| Formula | Symmetry | System | Method | Remark | Result |
|---|---|---|---|---|---|
| CdS(0001)–ScNiGa₂ interface | - | - | ML-r2SCAN with HSE06 band edges | this method failed a lab check | n-type SBH -0.36 eV |
| In₀.₈₂Ge₀.₁₈ glass | - | - | ML-r2SCAN+rVV10 | a learned potential made the glass | energy of formation from the elements 0.07 eV per atom |
| monolayer BiOI on As(0001) | - | - | ML-r2SCAN+rVV10 | - | W_ad (unrelaxed) 0.23 J/m^2 |
| orthorhombic CaPdGa | Pnma, #62 | Pd_Ga–Ga_Pd double antisite, charge: 0 | ML-r2SCAN | - | ΔE for site exchange of a nearby atom pair 0.79 eV |